Machine-learning estimates, not calculations

* Pt₂Si(100)/CdSnAs₂(100) interface: estimated r²SCAN+rVV10 (remark: this method failed a lab check: work of separation) interface separation energy 1.7 J/m^2
* AgScO₂(01-12)/CdZnTe₂(001) [zincblende (100)] interface: estimated r²SCAN+rVV10 interface separation energy 0.7 J/m^2
* P42/mnm RuO2(100) on P6/mmm YSi2(10-10): estimated r²SCAN+rVV10 interface separation energy 3.93 J/m^2
* YCo₅(0001)/Al(111) interface: estimated r²SCAN+rVV10 interface separation energy 4.76 J/m^2
* Ru₅Si₃(110)/Pd(110) interface: estimated r²SCAN+rVV10 interface separation energy 4.64 J/m^2
* Zn(0001)/AcH₂(110) interface: estimated r²SCAN+rVV10 interface separation energy 1.27 J/m^2
* Pm-3m ScRh3(111) on P4/mmm NbIr(110): estimated r²SCAN+rVV10 interface separation energy 4.94 J/m^2
* Ni₃Sn₄(100)/AlB2-type YSi₂(10-10) interface: estimated r²SCAN+rVV10 interface separation energy 2.65 J/m^2
* Cd(10-10)/Sn(110) interface: estimated r²SCAN+rVV10 interface separation energy 1.07 J/m^2
* YCo₅(0001)/Li₂CeP₂(0001) interface: estimated r²SCAN+rVV10 (remark: this method failed a lab check: work of separation) interface separation energy 2.17 J/m^2
* Ta₆S(100)/NiSi₂(110) interface: estimated r²SCAN+rVV10 interface separation energy 3.05 J/m^2
* Fd-3m LaNi2(100) on P-6m2 MoP(0001): estimated r²SCAN+rVV10 interface separation energy 3.46 J/m^2